Learned estimates of DFT results for real and hypothetical materials (not simulated directly).

Compound	Space group	System	Theory	Result
MnMgTl₂Cl₆	P1̄	-	ML-r2SCAN+U+rVV10	estimated band gap 4.03 eV
selenious anhydride(210) surface	P1̄	from the bulk band edges	ML-HSE06	ionization potential 7.90 eV